## La2 O7 Si2 in C2/m, no. 12
ML-r2SCAN, quasi-harmonic to first order results
mean linear thermal expansion coefficient at 300 K from r2SCAN: 1.9 ppm/°C

## CaMg6Cu2O9 in P41
ML-r2SCAN+U results
average linear thermal expansion coefficient at 300 K: 11.3 ppm/°C

## Al1 Hg1 Ni2 in Fdd2, no. 43
ML-r2SCAN, quasi-harmonic to first order results
mean linear thermal expansion coefficient at 300 K from r2SCAN: 15.7 ppm/°C

## Hf3PaB8 in P6/mmm
ML-r2SCAN, quasi-harmonic to first order results
mean linear thermal expansion coefficient at 300 K from r2SCAN: 5.3 ppm/°C

## WPdAs in C2/m
ML-r2SCAN, quasi-harmonic to first order results
mean linear thermal expansion coefficient at 300 K from r2SCAN: 8.9 ppm/°C

## Mn4CuZnN2 in P-6m2
ML-r2SCAN, quasi-harmonic to first order results
mean linear thermal expansion coefficient at 300 K from r2SCAN: 13.4 ppm/°C

## Ca1 Ge1 Mg1 O4 in Pnma, no. 62
ML-DFT-r2SCAN results
average linear thermal expansion coefficient at 300 K: 9.3 ppm/°C

## LiAg7Se4 in Fm-3m
ML-r2SCAN+rVV10 results
average linear thermal expansion coefficient at 300 K: 22.4 ppm/°C

## Al5GeSe4 in P-3m1
ML-r2SCAN+rVV10, quasi-harmonic to first order results
mean linear thermal expansion coefficient at 300 K from r2SCAN: 9.3 ppm/°C

## Li4CdP2 in Cc
ML-r2SCAN+rVV10, quasi-harmonic to first order results
mean linear thermal expansion coefficient at 300 K from r2SCAN: 23.4 ppm/°C

## Al2 B8 Cr8 Ti3 Zr3 in P3, no. 143
ML-r2SCAN, quasi-harmonic to first order results
mean linear thermal expansion coefficient at 300 K from r2SCAN: 6.9 ppm/°C

## B1 Hf1 in Cmcm, no. 63
ML-r2SCAN, quasi-harmonic to first order results
mean linear thermal expansion coefficient at 300 K from r2SCAN: 5.8 ppm/°C